Output of a DFT surrogate for real and hypothetical materials:

ML-r2SCAN+rVV10 with HSE06 band edges gives orthorhombic Cu2GeTe3(121)/monoclinic Cu2SiSe3(010) (remark: this method failed a lab check) an n-type barrier height of 0.8 eV.
ML-r2SCAN+rVV10 with HSE06 band edges predicts that tetragonal Sr2Nb5O9(001)/cubic GaP(110) (remark: this method failed a lab check) has an n-type barrier height of 0.9 eV.
ML-r2SCAN+rVV10 with HSE06 band edges gives hexagonal Sr(0001)/hexagonal LaBr3(10-11) (remark: this method failed a lab check) an n-type barrier height of 0.6 eV.
ML-r2SCAN+rVV10 with HSE06 band edges predicts that orthorhombic ZrSi2(010)/rhombohedral LaCuO2(01-12) (remark: this method failed a lab check) has an n-type barrier height of 1.1 eV.
ML-r2SCAN+rVV10 with HSE06 band edges gives Pm-3m RuAl(100) on P42/mnm GeO2(100) (remark: this method failed a lab check) an n-type barrier height of 0.3 eV.
ML-r2SCAN+rVV10 with HSE06 band edges predicts that I41/amd MoB(001) on R-3m Ba3Nb2O8(0001) (remark: this method failed a lab check) has an n-type barrier height of 2.2 eV.
ML-r2SCAN+rVV10 with HSE06 band edges gives tetragonal In(101)/tetragonal AgGaS2(110) (remark: this method failed a lab check) an n-type barrier height of 0.9 eV.
ML-r2SCAN+rVV10 with HSE06 band edges gives orthorhombic CuTe(001)/orthorhombic SiS2(010) (remark: this method failed a lab check) an n-type barrier height of 1.7 eV.
ML-r2SCAN+rVV10 with HSE06 band edges predicts that P-3m1 Ti2O(0001) on Pca21 HfO2(210) (remark: this method failed a lab check) has an n-type barrier height of 1.3 eV.
ML-r2SCAN+rVV10 with HSE06 band edges predicts that rhombohedral HgIn(11-20)/monoclinic LuNbO4(110) (remark: this method failed a lab check) has an n-type barrier height of 1.6 eV.
ML-r2SCAN+rVV10 with HSE06 band edges predicts that cubic NdSb(100)/tetragonal ThCl4(001) (remark: this method failed a lab check; 4f levels left out) has an n-type barrier height of 0.9 eV.
ML-r2SCAN+rVV10 with HSE06 band edges predicts that cubic Cu(111)/orthorhombic Ag2BaSnSe4(001) (remark: this method failed a lab check) has an n-type barrier height of 0.7 eV.
ML-r2SCAN+rVV10 with HSE06 band edges predicts that cubic ScRh3(100)/orthorhombic Te2SO7(010) (remark: this method failed a lab check) has an n-type barrier height of 1.7 eV.
ML-r2SCAN+rVV10 with HSE06 band edges predicts that hexagonal LaGa2(0001)/orthorhombic GeAsSe(001) (remark: this method failed a lab check) has an n-type barrier height of 1.1 eV.
ML-r2SCAN+rVV10 with HSE06 band edges gives P63/mmc Ti2AlC(0001) on Fm-3m BaTe(100) (remark: this method failed a lab check) an n-type barrier height of -0.1 eV.
ML-r2SCAN+rVV10 with HSE06 band edges predicts that Fm-3m Al(100) on Pbcn CaNb2O6(100) (remark: this method failed a lab check) has an n-type barrier height of 2.5 eV.